1. Cs3Ba4Mg2Al6F33 (space group P2_1/c): ML-r²SCAN shifted to the HSE06 gap predicted onset above band gap 0.244 eV
2. Ti7Ge3O20 (space group Cmmm): ML-r²SCAN shifted to the HSE06 gap birefringence at 589 nm 0.162
3. Ba2Pt3CuGe4 (space group P-4m2): ML-r2SCAN plasmonic quality −ε1/ε2 at 633 nm 0.53
4. YTi3Si2 (space group Imma): ML-r2SCAN vibrational free energy (50 K) 41.9 meV/atom